Estimates for ideal, clean interfaces

Pb(111)–BaWO4(101) (scheelite structure) interface; ML-estimated r²SCAN+rVV10 (remark: this method failed a lab check: a work of adhesion's change between two substrates); work of separation 0.38 J/m²
hexagonal Nd2O3(0001) with a hexagonal Zr(0001) overlayer; ML-estimated r²SCAN+rVV10 (remark: this method failed a lab check: work of separation); work of separation 1.87 J/m²
Pnnm InS(010) on R-3m RbHoS2(0001); ML-estimated r²SCAN+rVV10; work of separation 0.3 J/m²
Sb(0001) on BaO-ended BaTiO3(001) (cubic perovskite structure); ML-estimated r²SCAN+rVV10 (remark: this method failed a lab check: a work of adhesion's change between two substrates); work of separation 0.38 J/m²
CsCl-type ThTe(100) with a TiSi2(111) [Fddd] overlayer; ML-estimated r²SCAN+rVV10; work of separation 3.45 J/m²
orthorhombic BaI2(001) with a cubic Laves phase YPt2(111) overlayer; ML-estimated r²SCAN+rVV10 (remark: this method failed a lab check: work of separation); work of separation 0.9 J/m²
hexagonal NbAu2(10-10) with a hexagonal ScTe(10-11) overlayer; ML-estimated r²SCAN+rVV10; work of separation 2.65 J/m²
MAX-phase Zr2InN(0001) with a hexagonal BaAg5(0001) overlayer; ML-estimated r²SCAN+rVV10; work of separation 2.98 J/m²
Im-3m Fe(110) on Ia-3 Sc2O3(110); ML-estimated r²SCAN+rVV10 (remark: this method failed a lab check: work of separation); work of separation 1.26 J/m²
tetragonal Mo2B(211) with an orthorhombic CaAg(010) overlayer; ML-estimated r²SCAN+rVV10; work of separation 2.13 J/m²
Im-3m W(110) on Cmcm ScSi(010); ML-estimated r²SCAN+rVV10; work of separation 3.49 J/m²
hexagonal Ho(10-11) with a trigonal HfTe2(0001) overlayer; ML-estimated r²SCAN+rVV10; work of separation 1.61 J/m²